palladium gallium germanide PdGa6Ge2 (space group P-62m) / ML-r²SCAN / intrinsic resistivity at 300 K 27.9 micro-ohm cm
Zr3GeO8(001) on rhombohedral In2O3(01-12) / ML-r²SCAN+rVV10 with HSE06 band edges / hole barrier from Zr3GeO8 into In2O3 -0.37 eV
Li2Se(110) on orthorhombic GaS(100) / ML-r²SCAN+rVV10 with HSE06 band edges / hole barrier from Li2Se into GaS 1.01 eV
interface of BaSnO3 with La0.5Y0.5Ga0.5Sc0.5O3, (001) orientation, at the in-plane lattice constant of Ba0.5Pb0.5SnO3 / an ML model of a dielectric-dependent hybrid+SOC (remark: this method failed a lab check) / electron barrier from BaSnO3 into La0.5Y0.5Ga0.5Sc0.5O3 3.59 eV
film of Cu(110) on SnO2(101) / ML-r²SCAN+rVV10 with HSE06 band edges (remark: this method failed a lab check) / n-type barrier height 0.01 eV
Fddd TiSi2(111) on P63/mmc LiNbO2(0001) / ML-r²SCAN+rVV10 with HSE06 band edges (remark: this method failed a lab check) / n-type barrier height 2.31 eV
Be3In2Ga4Si3N12 (space group P-1) / ML-r²SCAN / E_form -0.84 eV/atom
AcCu intermetallic (space group R3m) / ML-r²SCAN+rVV10 / estimated energy gap 0.00 eV